Surrogate-model predictions

4H-SiC, substitutional Al on the Si sublattice next to an extra, interstitial F atom by ML-HSE06 => fixed-charge binding energy (q = -2) -0.27 eV
α-quartz SiO2, C on Si's site next to Sb on Si's site by ML-predicted HSE06 => binding energy for E_F pinned at mid-gap 0.58 eV